Estimates, from a fitted model

# ML-estimated forbidden gap [eV]; ML-estimated optical dielectric constant
Rb3Mg2Cl7: 7.44 2.6
Se0.57Te0.43 [P3121]: 1.03 15
Cs2Co3TeI2F13: 2.86 2.5
PPbClO$_{2}$: 3.82 4.1
Cs$_{0.24}$Rb$_{2.76}$NaMo$_{2}$O$_{8}$: 4.65 2.8
Cs$_{2}$HgS$_{2}$H$_{4}$O$_{2}$: 2.95 3.2
SiBiSe$_{3}$: 0.74 12
Li2Hg3S4: 2.15 6.3